Surrogate-model predictions

| Crystal | Theory | Remark | Work per unit area to separate the interface into two free surfaces [J m-2] |
|---|---|---|---|
| Ti(10-10) covered by NiSb(10-11) | ML-estimated r²SCAN+rVV10 | - | 3.93 |
| MgO(100) covered by LaMg(100) | ML-estimated r²SCAN+rVV10 | this method failed a lab check: work of separation | 0.44 |
| Pm-3m PrHg(100) on Im-3m W(110) | ML-estimated r²SCAN+rVV10 | - | 3.21 |
| Ni(111) covered by LaSn3(100) | ML-estimated r²SCAN+rVV10 | - | 2.92 |